crystalline NbBaN2 on amorphous Al2O3 by ML-r2SCAN (remark: a learned potential made the glass) → unrelaxed W_sep 1.85 J/m^2
Ta3Tl on amorphous HfO2 by ML-r2SCAN (remark: a learned potential made the glass) → unrelaxed W_sep 1.35 J/m^2
film of largely disordered ScNi on a-Al2O3, interfacial oxygen 2 nm⁻² by ML-r2SCAN (remark: a learned potential made the glass) → unrelaxed W_sep 3.96 J/m^2
film of Ga3Zr on a-ZrO2, interfacial oxygen 2 nm⁻² by ML-r2SCAN (remark: a learned potential made the glass) → unrelaxed W_sep 2.56 J/m^2
film of Ta3La on a-Al2O3, interfacial oxygen 4.5 nm⁻² by ML-r2SCAN (remark: a learned potential made the glass) → unrelaxed W_sep 2.43 J/m^2
film of CoHf on a-HfO2 by ML-r2SCAN (remark: a learned potential made the glass) → unrelaxed W_sep 3.55 J/m^2
film of NiSn on a-ZrO2 by ML-r2SCAN (remark: a learned potential made the glass) → unrelaxed W_sep 0.38 J/m^2
FeTi on amorphous Al2O3 with 2 O/nm² between them by ML-r2SCAN (remark: a learned potential made the glass) → unrelaxed W_sep 3.18 J/m^2